Surrogate-model predictions

ML-estimated r²SCAN+rVV10 gives rhombohedral PdCoO2(01-12) grown on trigonal Te(10-10) (remark: this method failed a lab check: work of separation) a work of separation of 0.8 J m-2.